formula; method; remark; electron barrier from the first layer into the second [eV]
β-Al0.5Ga1.5O3/β-Al1.25In0.25Ga0.5O3 on β-AlGaO3(010); an ML model of a dielectric-dependent hybrid+SOC; this method failed a lab check; 0.2
SrZr₀.₂₅Ge₀.₇₅O₃/SrTiO₃ (substrate: SrHf₀.₂₅Ti₀.₇₅O₃(001)); an ML model of a dielectric-dependent hybrid+SOC; this method failed a lab check; -0.8
NaNbO₃/BiInO₃ (substrate: KTaO₃(001)); an ML model of a dielectric-dependent hybrid+SOC; this method failed a lab check; 1.1
SrSnO₃/Ba₀.₅Sr₀.₅Zr₀.₂₅Ti₀.₇₅O₃ (substrate: KTaO₃(001)); an ML model of a dielectric-dependent hybrid+SOC; this method failed a lab check; -0.2
BaTi₀.₅Ge₀.₅O₃/K₀.₅Ag₀.₅NbO₃ (substrate: NaSbO₃(001)); an ML model of a dielectric-dependent hybrid+SOC; this method failed a lab check; -1.6
NaTa₀.₂₅Sb₀.₇₅O₃/AgNbO₃ (substrate: CaHf₀.₇₅Ge₀.₂₅O₃(001)); an ML model of a dielectric-dependent hybrid+SOC; this method failed a lab check; -0.5
LaScO₃/LaAl₀.₅Y₀.₅O₃ (substrate: PrScO₃(001)); an ML model of a dielectric-dependent hybrid+SOC; this method failed a lab check; 0.5
LaAl₀.₇₅Sc₀.₂₅O₃/SrSnO₃ (substrate: YInO₃(001)); an ML model of a dielectric-dependent hybrid+SOC; this method failed a lab check; -2.2
β-(Al₀.₇₅In₀.₂₅)₂O₃/β-(Al₀.₂₅Ga₀.₇₅)₂O₃ (substrate: β-Al₁.₂₅In₀.₅Ga₀.₂₅O₃(010)); an ML model of a dielectric-dependent hybrid+SOC; this method failed a lab check; -0.3
LaAl₀.₇₅In₀.₂₅O₃/CaGeO₃ (substrate: SrGeO₃(001)); an ML model of a dielectric-dependent hybrid+SOC; this method failed a lab check; -2.3
LaGaO₃/Na₀.₅Ag₀.₅NbO₃ (substrate: SrTiO₃(001)); an ML model of a dielectric-dependent hybrid+SOC; this method failed a lab check; -2.5
β-Al₀.₂₅In₀.₅Ga₁.₂₅O₃/β-Al₁.₂₅In₀.₅Ga₀.₂₅O₃ (substrate: β-Al₀.₂₅Ga₁.₇₅O₃(010)); an ML model of a dielectric-dependent hybrid+SOC; this method failed a lab check; 0.7
SrHf0.25Sn0.75O3/SrZrO3 on KTaO3(001); an ML model of a dielectric-dependent hybrid+SOC; this method failed a lab check; 0.6
NaNbO3/CaSnO3 on LaAlO3(001); an ML model of a dielectric-dependent hybrid+SOC; this method failed a lab check; 1.3
β-Al₁.₂₅In₀.₅Ga₀.₂₅O₃/β-Y₂O₃ (substrate: β-Al₀.₅Ga₁.₅O₃(010)); an ML model of a dielectric-dependent hybrid+SOC; this method failed a lab check; 1.5
β-(Al₀.₇₅Ga₀.₂₅)₂O₃/β-Al₀.₇₅In₀.₅Ga₀.₇₅O₃ (substrate: β-Al₀.₇₅Ga₁.₂₅O₃(001)); an ML model of a dielectric-dependent hybrid+SOC; this method failed a lab check; -1.4
Ba₀.₅Sr₀.₅HfO₃/Na₀.₅Ag₀.₅TaO₃ (substrate: La₀.₅Bi₀.₅GaO₃(001)); an ML model of a dielectric-dependent hybrid+SOC; this method failed a lab check; -1.6
Ba0.5Ca0.5TiO3/KTa0.25Sb0.75O3 on LSAT(001); an ML model of a dielectric-dependent hybrid+SOC; this method failed a lab check; -0.6
β-Al₁.₅In₀.₂₅Ga₀.₂₅O₃/β-Al₀.₂₅In₀.₂₅Ga₁.₅O₃ (substrate: β-Al₀.₂₅Ga₁.₇₅O₃(−201)); an ML model of a dielectric-dependent hybrid+SOC; this method failed a lab check; -0.9
β-Al₀.₅In₀.₅GaO₃/β-(Al₀.₃₇₅Ga₀.₆₂₅)₂O₃ (substrate: β-Al₁.₂₅Ga₀.₇₅O₃(−201)); an ML model of a dielectric-dependent hybrid+SOC; this method failed a lab check; 0.7
β-(Al₀.₆₂₅Ga₀.₃₇₅)₂O₃/β-Al₀.₇₅In₀.₂₅GaO₃ (substrate: β-Ga₂O₃(001)); an ML model of a dielectric-dependent hybrid+SOC; this method failed a lab check; -0.7
β-(Al₀.₆₂₅Ga₀.₃₇₅)₂O₃/β-(Al₀.₃₇₅Ga₀.₆₂₅)₂O₃ (substrate: β-Al₀.₇₅Ga₁.₂₅O₃(001)); an ML model of a dielectric-dependent hybrid+SOC; this method failed a lab check; -0.5
β-(Al₀.₇₅Ga₀.₂₅)₂O₃/β-(Al₀.₃₇₅Ga₀.₆₂₅)₂O₃ (substrate: β-Al₀.₅Ga₁.₅O₃(010)); an ML model of a dielectric-dependent hybrid+SOC; this method failed a lab check; -0.7
CaSnO₃/SrSnO₃ (substrate: LaAl₀.₅Sc₀.₅O₃(001)); an ML model of a dielectric-dependent hybrid+SOC; this method failed a lab check; -0.4